Estimated by a model fitted to DFT

Pt(111) [Fm3̄m]/RhSi(110) [P2₁3] was studied in ML-estimated r2SCAN+rVV10, where its interface separation energy equals 3.68 J/m².